crystal & space group & functional & cohesive energy per atom [eV per atom] \\
\hline
monoclinic HgUO$_{2}$(TeO$_{3}$)$_{2}$ & C2/m, #12 & ML-r2SCAN+rVV10 & 4.6 \\
Hf2MnFeSi3Ni3 & R-3m & ML-r2SCAN & 5.5 \\
monoclinic SbHf$_{4}$O$_{8}$ & C2/m, #12 & ML-r2SCAN & 7.1 \\
K4Ag2BiP & P-6m2 & ML-r2SCAN+rVV10 & 2.4 \\
orthorhombic Ca$_{2}$YGaCoPt$_{5}$ & Cmmm, #65 & ML-r2SCAN & 5.3 \\
Sr9Y6Al5Ge10 & Fmm2 & ML-r2SCAN & 4.0 \\
Ti2RhZrO6 & P21/c & ML-r2SCAN & 6.6 \\
cubic Lu$_{9}$SiTe$_{2}$C$_{2}$N & Pm$\bar{3}$m, #221 & ML-r2SCAN+rVV10 & 5.7 \\
tetragonal AuInS$_{2}$ & P$\bar{4}$m2, #115 & ML-r2SCAN+rVV10 & 3.5 \\
tetragonal K$_{2}$ZnGeSe$_{4}$ & I$\bar{4}$2m, #121 & ML-r2SCAN & 3.1 \\
Sr3Pt2Cu & P4/mmm & ML-r2SCAN & 3.9 \\
tetragonal Hf$_{4}$MnSn$_{2}$ & I4/mcm, #140 & ML-r2SCAN & 5.4 \\
monoclinic ScY$_{8}$Hf$_{7}$C$_{16}$ & C2/m, #12 & ML-r2SCAN & 7.1 \\
tetragonal NbZr$_{4}$ZnSb$_{2}$ & I4/mcm, #140 & ML-r2SCAN+rVV10 & 5.4 \\
orthorhombic (HNO$_{3}$)(XeF$_{2}$) & Pnma, #62 & ML-r2SCAN+rVV10 & 2.8 \\
monoclinic C$_{10}$H$_{10}$Cd$_{2}$N$_{4}$O$_{10}$ & P2$_{1}$/c, #14 & ML-r2SCAN+rVV10 & 4.9 \\
monoclinic Mn$_{3}$Ni$_{7}$Pt$_{4}$ & C2/m, #12 & ML-r2SCAN & 4.9 \\
tetragonal CrCo$_{2}$Se & P4/mmm, #123 & ML-r2SCAN & 3.8 \\
orthorhombic Ta$_{4}$Pt$_{12}$Sn$_{3}$C$_{12}$As$_{3}$ & Pmm2, #25 & ML-r2SCAN & 6.5 \\
triclinic AlPd$_{31}$Se$_{8}$ & P$\bar{1}$, #2 & ML-r2SCAN & 4.0 \\
hexagonal SrRh$_{6}$As$_{4}$ & P$\bar{6}$m2, #187 & ML-r2SCAN & 4.9 \\
tetragonal Zr$_{2}$NiIn & P4/mmm, #123 & ML-r2SCAN & 5.0 \\
monoclinic YCoO$_{2}$ & P2$_{1}$/m, #11 & ML-r2SCAN & 6.1 \\
CH5MnO4P & Pnma & ML-r2SCAN+rVV10 & 4.4 \\